Estimated by a model fitted to DFT

{"formula": "theta-Al2O3", "sg": "C2/m", "case": "vacancy on the O sublattice as a nearest neighbour of the Ba_Al substitutional defect", "xc": "ML-predicted HSE06", "pair binding energy for a Fermi level at the valence band's top [eV]": 1.21}